Provenance: each value below was estimated by a machine-learned model emulating the named method, and none was calculated or measured. Some random noise has been added.

Question: For a complex of one vacancy and three S on adjoining lattice sites in silicon-I after capturing the C_i defect (remark: all defects neutral), what is the interstitial trapping energy in ML-DFT-HSE06? Answer: 1.7 eV.
What does ML-DFT-HSE06 give for the complex binding energy (neutral defects, > 0 is attractive) of a defect pair of manganese replacing gallium and lithium replacing gallium in InGaZnO$_{4}$ (P2/m, alloy with ordered site occupancy)? 2.21 eV.
Applied to the N–Sb complex (NGe–SbSi) in zincblende SiGe (long-range-ordered alloy), ML-DFT-HSE06 gives the pairing energy (positive = bound) for neutral defects as 2.0 eV.
Estimated relaxed separation work for TiN(001) on LaAlO3(11-20) (rhombohedral perovskite type) with 3.7 fluorine atoms per square nanometre where the two meet (remark: this method failed a lab check: a work of adhesion's change between two substrates) (ML-r2SCAN+rVV10): 1.7 J/m2.
For reference, the ML-DFT-HSE06 binding energy of the complex (neutral defects, positive = bound) for the silicon–scandium complex (Si_As–Sc_In) in CuAu-I ordered InGaAs2 (No. 115, atomically ordered alloy) is 0.0 eV.
